Approximate values: calculated results with some random noise added.

What does approximate r2SCAN+rVV10 with HSE06 band edges give for the band offset VBM(BiI3) − VBM(SrFI) of SrFI on BiI3 (remark: this method failed a lab check: barrier for holes)? 0.7 eV.
For substitutional P on Si site 1 of plane 2, with 4 Si nearest neighbors, in sample 2 of an amorphous Co0.50Si0.50 contact to Si, the approximate HSE06 (Ansatz, unrelaxed, k points: 2) ΔE_seg (bulk reference) is -1.09 eV.
Next is the O–H complex (O_i–H_i) in indium gallium zinc oxide InGaZnO4 (P2/m, an ordered alloy), where approximate HSE06 hybrid DFT puts the Eb for neutral defects (positive means attraction) at 0.40 eV.
For reference, the approximate HSE06 hybrid DFT segregation energy from bulk Si for Se in place of Ge or Si at the interface of Ge on Si(111) (1.95×10¹⁴ per cm²) is about 0.00 eV.
